Approximate values: calculated results with some random noise added.

In the case of diffusion of Be-site Cu via Be vacancies in beryllium oxide (P63mc, wurtzite, charge state -2, unpaired electrons: 1), the highest solute-jump saddle-point energy Esp from approximate HSE06 is about 0.86 eV.
Approximate HSE06 puts the migration barrier for 3D percolation for Mn diffusing interstitially in carbon (Fd-3m, diamond-cubic, charge state +1) at 1.47 eV.
The entry for a pair made of Al substituting for Ga and Al substituting for Ga in hexagonal gallium nitride records the approximate r2SCAN lowest obtained energy ΔE_min at 4.5 Å defect spacing and charge 0, measured from the closest-pair configuration as about -0.10 eV.
Within the approximate r2SCAN approximation, the shift in band alignment of AlN with respect to GaN for Fe in place of Al or Ga at the interface of AlN on GaN(0001) (2.85×10¹⁴ per cm²) takes the value -0.1 eV.
Based on approximate r2SCAN (Ansatz, unrelaxed), the segregation energy with respect to a bulk site for wide sample 9 of an amorphous Ti0.50(Si,Ge)0.50 contact on Si0.5Ge0.5 with B-for-Ge substitution at site 5 (plane 1, 4 Ti and 2 Ge in the first coordination shell) is estimated at 0.04 eV.
Property: association energy for Al_{Hf}^0 + Ca_{Hf}^0 → (Al_{Hf}-Ca_{Hf})^0 (positive if bound); system: a pair made of Al substituting for Hf and Ca substituting for Hf in monoclinic hafnium oxide (remark: the host may rearrange around Al_Hf–Ca_Hf(0); the host may rearrange around Ca_Hf(0)); approximate HSE06 value: about 1.5 eV.
Modelling GaS on Sb2Te3 with approximate r2SCAN+rVV10 with HSE06 band edges, one finds that the conduction band discontinuity ΔEc (positive if higher in GaS) is 1.2 eV.
If you need the (2-/3-) level relative to the valence band maximum for a pair made of Hf substituting for La and a missing O atom in hexagonal lanthanum oxide, approximate HSE06 gives about 4.43 eV.
In the case of a pair made of Al substituting for Si and La substituting for Zr in zirconium silicate (I41/amd), the metastable (0/-) level relative to the valence band maximum from approximate HSE06 is 0.85 eV.
This section concerns a pair made of Al substituting for Zr and Ta substituting for Zr in monoclinic zirconia, whose (0/-) level relative to the valence band maximum in approximate PBE0 is 5.6 eV.
If approximate HSE06 is used for a pair made of Li substituting for Ga and Li substituting for Ga in wurtzite gallium nitride (remark: Li_Ga–Li_Ga(-4) may not be converged), the resulting association energy for Fermi energy at the conduction band edge (positive if bound) is about -2.12 eV.
Next is Ag diffusing interstitially in tin monoxide (P4/nmm, tetragonal, charge state +1), where approximate r2SCAN puts the three-dimensional diffusion barrier (upper limit) at 2.3 eV.
For carbon substituted for arsenic at the interface of Al0.25Ga0.75As grown on GaAs(001) (0.78×10¹⁴ atoms/cm²), the approximate r2SCAN segregation energy from bulk GaAs is about -0.16 eV.
According to approximate r2SCAN+rVV10 with HSE06 band edges, the valence band discontinuity ΔEv (positive if higher in CsF) for Fm-3m CsF(100) on R3c Ag3AsS3(11-20) equals about -2.3 eV.
The approximate r2SCAN+rVV10 functional places the ideal work of separation for the CuZn(110)/molybdenum diboride (10−14) (rhombohedral molybdenum diboride type) interface at about 3.05 J m⁻².
Using approximate r2SCAN, we find that the segregation energy from bulk GaN for H as an interstitial at the interface of Al0.25Ga0.75N on GaN(0001) (2.85×10¹⁴ per cm²) is -0.01 eV.
Question: For a-Al2O3 with a CoTl metal gate (remark: a learned potential made the glass), what is the unrelaxed W_sep in approximate r2SCAN? Answer: about 0.3 J m⁻².
Note that the approximate r2SCAN+rVV10 with HSE06 band edges Schottky barrier height for holes for bismuth tetratitanate (100) [C2/c] covered by Ag3Sn(001) [Pmmn] (remark: this method failed a lab check: a barrier's change between two metals on one substrate) is about 2.90 eV.
